Te0.85Ge0.08Ga0.07 glass by ML-r2SCAN+rVV10 (remark: a learned potential made the glass) -> density 5.55 g/cm^3
Cs2NaSmF6 (space group Pc), absolute temperature 300 K by ML-r²SCAN -> k_L (no isotope scattering) 0.69 W/(m·K)
OsZn3 (space group Pm-3m) by ML-r²SCAN -> B_0 177 GPa
Ca2VZn5AgO10 (space group P-1) by ML-r²SCAN -> predicted VBM–CBM gap 1.49 eV
crystalline VWC2 on amorphous HfO2 with 2 O/nm² between them by ML-r²SCAN (remark: a learned potential made the glass; this method failed a lab check) -> effective metal work function 5.12 eV
MgSnO3 (space group Pnma) by ML-r2SCAN, quasi-harmonic to first order -> r2SCAN-calculated average linear thermal expansivity at T = 300 K 9.1 10⁻⁶/K
c-BN (110) deposited on trigonal La2O3 (0001) by ML-r2SCAN+rVV10 (remark: this method failed a lab check) -> interface separation energy 1.44 J m-2
Tl2PtAs4Se8 (space group C2/m) by ML-r2SCAN+rVV10 -> shear modulus of elasticity 11.3 GPa
amorphous Se86Mg9Ta5 oxynitride with 33% N by ML-HSE06 (remark: a learned potential made the glass) -> predicted electronic gap counting tail states 3.18 eV
silicon strontium titanium oxynitride glass (Si0.7Sr0.21Ti0.09O0.971N0.546) by ML-r²SCAN (remark: a learned potential made the glass) -> energy of formation per atom -2.32 eV/atom
La0.52Si0.32Al0.12Sc0.04Ox glass by ML-r²SCAN (remark: a learned potential made the glass) -> energy of formation per atom -3.45 eV/atom
β-AlIn0.5Ga0.5O3/β-Al0.5In0.25Ga1.25O3 heterojunction, strained to β-Al0.5Ga1.5O3 (010) by an ML model of a dielectric-dependent hybrid + SOC (remark: this method failed a lab check) -> conduction-band offset (second layer minus the first layer) 0.23 eV
In2AlN3 (100) (space group Pna21) by ML-r²SCAN -> VBM depth below vacuum 5.39 eV
Sr3CdSn4O12 (103) (space group I-4m2) by ML-r²SCAN -> VBM depth below vacuum 5.37 eV
Mg2Ga2O5 (space group Ima2) by ML-r²SCAN -> predicted VBM–CBM gap 2.85 eV
YAlOx glass (Y:Al = 67:33) by ML-r2SCAN with HSE06's shift (remark: a learned potential made the glass; this method failed a lab check) -> predicted E_g (Tauc) 5.49 eV
Hf2Ti2In5CoRh (space group P21/c) by ML-r²SCAN -> plasma frequency 2.27 eV
BaMg2CrN4 (space group Pmn21) by ML-r²SCAN -> effective mass of electrons 2.8 mₑ
BaIrIn2 (space group Cmcm) by ML-PBEsol + SOC -> bulk resistivity at room temperature 38.4 uOhm cm
CoHf deposited on HfO2, with 4.5 interfacial O atoms per nm² by ML-r²SCAN (remark: a learned potential made the glass; this method failed a lab check) -> effective metal work function 3.75 eV
Sc3Co2Ga9 (110) (space group Immm) by ML-r²SCAN -> r²SCAN adsorption energy of OH -1.41 eV
Li2MgSnSe4 (space group P21), (001) surface, from the bulk band edges by ML-HSE06 -> VBM depth below vacuum 6.42 eV
K4Cd3F10 (space group I4/mmm) by ML-HSE06 -> predicted VBM–CBM gap 5.50 eV
copper gallium oxide (space group R-3m), silicon-on-gallium substitution (SiGa) by ML-r2SCAN with HSE06 band edges (remark: further charges may be stable) -> E(0/+) - E_VBM 2.40 eV